Formula  Symmetry  System  Method  Remark  Result
BaTiTa₂O₈  P3̄m1, No. 164  -  ML-HSE06  -  clamped-ion dielectric permittivity ε(∞) 3.57
Pt host with Bi solute at T = 650 K  -  -  ML-r2SCAN  -  grain boundary segregation free energy -0.70 eV
Cu₂₁Ni₂Pd₃Pt₁₄  P4₂/mmc, No. 131  -  ML-r2SCAN  -  bulk modulus B_0 203 GPa
Th₄Co₃Sb₈  P4̄m2, No. 115  -  ML-r²SCAN+rVV10  -  bulk modulus B_0 94 GPa
a-Nb–Sb–Se–S (20 at.% Nb, 9 at.% Sb, 38 at.% Se and 33 at.% S)  -  -  ML-r²SCAN+rVV10  a learned potential made the glass  formation energy per atom -0.49 eV atom⁻¹
Tl₂Se₅  C2/m, No. 12  -  ML-HSE06  -  clamped-ion dielectric permittivity ε(∞) 12.5
W₂Cu₂Fe₂GaTi  P4̄m2, No. 115  -  ML-r2SCAN  -  plasma frequency 3.09 eV
β-(AlₓGa₁₋ₓ)₂O₃ (x = 0.625)/β-Al₁.₂₅In₀.₅Ga₀.₂₅O₃ heterostructure, strained to β-Al₀.₅In₀.₅GaO₃ (001)  -  -  an ML model of a dielectric-dependent hybrid+SOC  this method failed a lab check  barrier height for electrons going from β-Al₁.₂₅Ga₀.₇₅O₃ to β-Al₁.₂₅In₀.₅Ga₀.₂₅O₃ -0.49 eV
LiY₂Zr₂Ge  P4̄, No. 81  -  ML-r2SCAN  -  G 34.7 GPa
SrO(100)/As₂Te₃(001) heterojunction  -  -  ML-r²SCAN+rVV10 with HSE06 band edges  -  barrier height for holes going from SrO to As₂Te₃ -1.51 eV
YFe3S6  Ia-3  -  ML-r2SCAN  -  G 30.4 GPa
P4/mmm FePt(100) on C2/c Li3TaO4(001)  -  -  ML-r²SCAN+rVV10 with HSE06 band edges  this method failed a lab check  Φ_Bn 1.95 eV
GaN channel with an amorphous Ta₀.₇Zr₀.₃O₂.₃₅ dielectric  -  -  ML-r²SCAN with hybrid band edges  a learned potential made the glass; this method failed a lab check  barrier height for electrons going from GaN to Ta₀.₇Zr₀.₃O₂.₃₅ 1.31 eV
amorphous Al27Hf27La24Lu22 oxide  -  -  ML-r²SCAN+rVV10  a learned potential made the glass  density 7.13 g/cm³
Ti₃B₄(001)/Ge(110) interface  -  -  ML-r²SCAN+rVV10  this method failed a lab check  ideal work of separation 2.73 J m⁻²
BaAu₂Se₂  I4₁/amd, No. 141  absolute temperature 300 K  ML-r²SCAN+rVV10  -  isotopically pure lattice thermal conductivity 1.09 W m⁻¹ K⁻¹
Hf₄Cd₂O  C2/m, No. 12  -  ML-r2SCAN  -  bulk modulus B_0 125 GPa
Ca₂BN  Cmcm, No. 63  -  ML-r²SCAN, quasi-harmonic to first order  -  direction-averaged linear expansion coefficient α_L(300 K) computed with the r2SCAN functional 12.8 ×10⁻⁶ K⁻¹
Sr₅Al₆S₁₄  Cmc2₁, No. 36  Al-site Mg  ML-r²SCAN with HSE06 band edges  further charges may be stable  (0/-1) level relative to the valence band maximum 1.00 eV
film of Sr(111) on Sr-ended SrVO₃(001)  -  -  ML-r²SCAN+rVV10  this method failed a lab check  ideal work of separation 1.11 J m⁻²
SiZr3O8  I-42m  interstitial Si, in the growth that favours it most  ML-r²SCAN with HSE06 band edges  further charges may be stable  formation energy (E_F = E_g/2) 0.48 eV
Mg0.1875Zn0.8125O/In0.375Al0.625N on GaN(0001)  -  -  ML-HSE06+SOC  this method failed a lab check  barrier height for electrons going from Mg₀.₁₈₇₅Zn₀.₈₁₂₅O to In₀.₃₇₅Al₀.₆₂₅N -0.29 eV
ZrSnO₃  P2₁/m, No. 11  Zr-site Nb  ML-HSE06  further charges may be stable  (0/-1) level relative to the valence band maximum 2.58 eV
Sr2NiGe  Cmcm  -  ML-r²SCAN+rVV10  -  estimated bandgap energy 0.00 eV